ML estimates (not first-principles results)

Q: What does ML-r²SCAN+rVV10 give for amorphous SnSiGaBiOx (Sn:Si:Ga:Bi = 55:27:9:9) (remark: a learned potential made the glass)?
A: The Young's modulus E is 93 GPa.

Task: estimate the ML-r²SCAN+rVV10 result for amorphous Ga–Ag–Ge (31 at.% Ga, 6 at.% Ag and 63 at.% Ge) (remark: a learned potential made the glass).
Answer: Young's modulus E 81 GPa

Task: estimate the ML-r2SCAN result for amorphous Cu54Zr46 (remark: a learned potential made the glass; the modulus is about 15% above a fully relaxed glass's).
Answer: Young's modulus E 80 GPa

Task: estimate the ML-r²SCAN+rVV10 result for amorphous Si0.116B0.744C0.14:H (14 at.% H, mass density 2.343 g cm⁻³) (remark: a learned potential made the glass).
Answer: Young's modulus E 260 GPa